Predictions of a model fitted to DFT for materials that may not exist (not calculations)

ML-HSE06+SOC gives GaAs0.1875Sb0.8125/AlAs on In0.625Ga0.375P(110) (remark: this method failed a lab check) a band offset CBM(AlAs) − CBM(GaAs$_{0.1875}$Sb$_{0.8125}$) of 0.12 eV. ML-DFT (r2SCAN) predicts that the (411) MgGa$_{4}$Se$_{7}$ surface [Imm2, No. 44] has an ionisation energy of 6.06 eV. an ML model of a dielectric-dependent hybrid+SOC gives the interface of Sr$_{x}$Pb$_{1-x}$HfO$_{3}$ (x = 0.5) with LaAl$_{x}$Y$_{1-x}$O$_{3}$ (x = 0.5), coherently strained to (001)-oriented Ba$_{0.5}$Pb$_{0.5}$Hf$_{0.25}$Sn$_{0.75}$O$_{3}$ (remark: this method failed a lab check) a band offset CBM(LaAl$_{0.5}$Y$_{0.5}$O$_{3}$) − CBM(Sr$_{0.5}$Pb$_{0.5}$HfO$_{3}$) of 1.57 eV. ML-r2SCAN+rVV10 with HSE06 band edges gives the tetragonal tantalum dioxide (100)/β-Mg$_{2}$V$_{2}$O$_{7}$(001) contact (remark: this method failed a lab check) a barrier height Φ$_{Bn}$ of 0.42 eV. ML-r2SCAN+rVV10 predicts that rhombohedral gallium oxide (01$\bar{1}$2)/cubic cesium lead fluoride (100) (remark: this method failed a lab check) has a work of separation W$_{sep}$ of 0.96 J/m2. ML-DFT (r2SCAN) predicts that the (110) Fe$_{2}$Pd$_{3}$Au surface [P4mm, No. 99] has a workfunction of 4.79 eV. ML-DFT (r2SCAN) predicts that a neutral N vacancy in Ca$_{7}$Sn$_{2}$GeN$_{2}$ [Cmmm, No. 65] (nitrogen chemical potential at its upper limit) has an E$_{f}$ of 2.90 eV. ML-r2SCAN+rVV10 gives the (10$\bar{1}$1) CuZn$_{6}$ surface [R$\bar{3}$, No. 148] a workfunction of 4.37 eV.